Ga5TeAs2PSe2 (P1) by ML-r2SCAN meta-GGA (remark: without LO-TO splitting) -> highest zone-center phonon 334 cm⁻¹